Calculated results with some random noise added

baddeleyite-type HfO2, Ba on Hf's site next to Sn on Hf's site; approximate HSE06 (remark: some electrons of Ba_Hf–Sn_Hf(-4) may be the host's own; the host may rearrange around Ba_Hf–Sn_Hf(-4)); complex binding energy with E_F at the conduction band's bottom: -0.31 eV
monoclinic ZrO2 (space group P21/c), C on O's site next to interstitial F; approximate HSE06 (remark: C_O–F_i(+3) can rearrange into a lower defect; C_O–F_i can rearrange into a lower defect; F_i can rearrange into a lower defect); binding energy (Fermi level at mid-gap): 2.44 eV
wurtzite GaN (space group P63mc), Li occupying one Ga site adjacent to the P_N substitutional defect; approximate HSE06 (remark: Li_Ga–P_N(+2) can rearrange into a lower defect; Li_Ga–P_N can rearrange into a lower defect); stabilization energy of the pair in Li_Ga(+1) + P_N(+1) → Li_Ga–P_N(+2): 4.47 eV
α-Al2O3, N in place of one O atom next to substitutional Y on the Al sublattice; approximate HSE06 (remark: N_O–Y_Al(+4) may not be converged; the host may rearrange around N_O–Y_Al(+4); N_O(+4) may not be converged); binding energy for E_F pinned at the valence band's top: 1 eV
wurtzite AlN, C on N's site next to Ge on Al's site; approximate HSE06; binding energy at E_F = the conduction band's bottom: -0.04 eV
diamond cubic Si (space group Fd-3m), Zn on Si's site next to interstitial Cr; approximate HSE06; reaction energy gain for Zn_Si(0) + Cr_i(+1) → Zn_Si–Cr_i(+1): 1.72 eV
low quartz (SiO2), Li at an interstitial site immediately neighbouring one Zr atom in place of a host Si atom; approximate HSE06; binding energy (positive if they attract) (Zr_Si(0) + Li_i(0) → Zr_Si–Li_i(0)): 1.74 eV